Estimated by a model fitted to DFT

Formula & Theory & Remark & Separation work [J m⁻²] \\
\hline
Sb(0001)/MgSiN2(010) interface & estimated r²SCAN+rVV10 & this method failed a lab check: work of separation & 0.47 \\